cubic LaSn3(111) grown on cubic InP(110); ML-r2SCAN+rVV10 (remark: this method failed a lab check); work of separation (WoS) 0.90 J/m^2
orthorhombic AlTaO4(010) grown on orthorhombic YAlO3(100), fit 2; ML-r2SCAN+rVV10 (remark: this method failed a lab check); work of separation (WoS) 2.00 J/m^2
Co2Si-type Ni2Ge(001) grown on tetragonal TlAlF4(001); ML-r2SCAN+rVV10 (remark: this method failed a lab check); work of separation (WoS) 0.45 J/m^2
Pm-3m Ti3AlC(110) on P-3m1 BaMg2Bi2(0001); ML-r2SCAN+rVV10 (remark: this method failed a lab check); work of separation (WoS) 2.25 J/m^2
orthorhombic YGe3(010) grown on cation-ordered rock-salt Li3NbO4(100); ML-r2SCAN+rVV10 (remark: this method failed a lab check); work of separation (WoS) 1.24 J/m^2
hexagonal Mg(0001) grown on monoclinic NbTe2(20-1); ML-r2SCAN+rVV10 (remark: this method failed a lab check); work of separation (WoS) 0.85 J/m^2
cubic ZnTe(110) grown on orthorhombic perovskite BaTiO3(100); ML-r2SCAN+rVV10 (remark: this method failed a lab check); work of separation (WoS) 0.38 J/m^2
hexagonal Ru(10-11) grown on orthorhombic CoB(210); ML-r2SCAN+rVV10 (remark: this method failed a lab check); work of separation (WoS) 5.15 J/m^2
Pm-3n Nb3Au(100) on Fm-3m MgSe(100); ML-r2SCAN+rVV10 (remark: this method failed a lab check); work of separation (WoS) 1.50 J/m^2
B2 LiTl(100) grown on M-GdNbO4(010); ML-r2SCAN+rVV10 (remark: this method failed a lab check); work of separation (WoS) 0.75 J/m^2
Fm-3m Ni(100) on Fm-3m RbI(100); ML-r2SCAN+rVV10 (remark: this method failed a lab check); work of separation (WoS) 0.65 J/m^2
Fm-3m Ar(111) on P4/nmm PbBrF(001); ML-r2SCAN+rVV10 (remark: this method failed a lab check); work of separation (WoS) 0.12 J/m^2
hexagonal Ti3Se4(10-10) grown on monoclinic HfTe3(001); ML-r2SCAN+rVV10 (remark: this method failed a lab check); work of separation (WoS) 0.81 J/m^2
orthorhombic ThSe2(001) grown on A15 Nb3Te(110); ML-r2SCAN+rVV10 (remark: this method failed a lab check); work of separation (WoS) 2.53 J/m^2
rhombohedral CuRhO2(11-20) grown on tetragonal ZnGeP2(101); ML-r2SCAN+rVV10 (remark: this method failed a lab check); work of separation (WoS) 1.86 J/m^2
cubic SrPd2(111) grown on rhombohedral Sb2TeSe2(0001); ML-r2SCAN+rVV10 (remark: this method failed a lab check); work of separation (WoS) 1.42 J/m^2